BMg4O10Si3 [Amm2] by ML-r²SCAN+U (remark: without LO-TO splitting) => top zone-centre optical mode 1381 cm⁻¹